Estimates, from a fitted model

# ML-estimated volume per atom V₀ [Å³]; ML-estimated bulk modulus [gigapascals]; ML-estimated modulus of elasticity [gigapascals]
Rb3BaAl7TeO15: 16.12 61 85
CaBr: 29.4 28.4 36.5
Sm3InFeS7: 21.8 65 74
Cu3Sn4: 19.66 79 91
Rb2TlCrF6: 17.90 41.0 43.5
EuIn5: 27.4 39.2 45.5
Ag2Pt (space group Immm): 16.15 158 139
RbLi3SnAs2O7: 13.72 45.5 69
FeHo2Te4: 29.4 43.6 57
Pr2CuMo2S2O14: 13.82 61 75
Ba5Gd8Mg4O21: 14.68 119 166
K4Sc2Te4O13: 16.89 39.8 56
NaHoSiO4: 12.78 103 130
PrBr0.98Cl0.02O: 20.5 59 82
Ho5Ni4Si14: 16.35 119 186
Sr2PrSbO6: 14.70 133 161